Estimates for ideal, clean interfaces

## orthorhombic Nb₅B₆(010)/orthorhombic Pt₂Ge₃(001)
ML-r2SCAN+rVV10 results
work of separation W_sep: 3.63 J m⁻²

## Pm-3n Cr3Si(111) on Fm-3m BaSe(100)
ML-r2SCAN+rVV10 results
remark: this method failed a lab check: work of separation
work of separation W_sep: 1.34 J m⁻²

## Pm-3m MgPd(111) on R-3m RbTmS2(10-14)
ML-r2SCAN+rVV10 results
remark: this method failed a lab check: work of separation
work of separation W_sep: 1.1 J m⁻²

## Pnma CaSnO3(001) on Cmcm Sr2Ta2O7(010)
ML-r2SCAN+rVV10 results
work of separation W_sep: 1.17 J m⁻²

## cubic TbZn(111)/tetragonal ZrS(001)
ML-r2SCAN+rVV10 results
work of separation W_sep: 1.78 J m⁻²

## orthorhombic SrIn₂O₄(001)/monoclinic CuNbO₃(110)
ML-r2SCAN+rVV10 results
work of separation W_sep: 1.23 J m⁻²

## orthorhombic IrSi(011)/tetragonal BaAl₂Te₄(100)
ML-r2SCAN+rVV10 results
remark: this method failed a lab check: work of separation
work of separation W_sep: 0.5 J m⁻²

## tetragonal Ni₃P(110)/cubic Pd(111)
ML-r2SCAN+rVV10 results
work of separation W_sep: 3.21 J m⁻²

## tetragonal Mo₅Si₃(110)/orthorhombic CaSO₄(010)
ML-r2SCAN+rVV10 results
remark: this method failed a lab check: work of separation
work of separation W_sep: 0.59 J m⁻²

## tetragonal NbIr(110)/tetragonal YSi₂(001)
ML-r2SCAN+rVV10 results
work of separation W_sep: 5.2 J m⁻²

## trigonal Li₂CeP₂(0001)/cubic BN(110)
ML-r2SCAN+rVV10 results
work of separation W_sep: 0.88 J m⁻²

## P63/mmc Mg(0001) on R-3m Bi2Se3(0001)
ML-r2SCAN+rVV10 results
remark: this method failed a lab check: work of separation
work of separation W_sep: 0.63 J m⁻²

## P4/mmm TiAl(101) on P63/mmc Ru(0001)
ML-r2SCAN+rVV10 results
work of separation W_sep: 4.94 J m⁻²

## cubic YAg(100)/cubic DyH₂(110)
ML-r2SCAN+rVV10 results
work of separation W_sep: 1.71 J m⁻²

## cubic LuRh₂(110)/orthorhombic Si₂N₂O(110)
ML-r2SCAN+rVV10 results
remark: this method failed a lab check: work of separation
work of separation W_sep: 2.5 J m⁻²

## hexagonal La(0001)/rhombohedral RbHoSe₂(0001)
ML-r2SCAN+rVV10 results
remark: this method failed a lab check: work of separation
work of separation W_sep: 0.66 J m⁻²